Estimated by a model fitted to DFT

1. monoclinic HfO2 (P2_1/c), Ni_i migration, triply positive: ML-estimated DFT-r2SCAN migration barrier 3.52 eV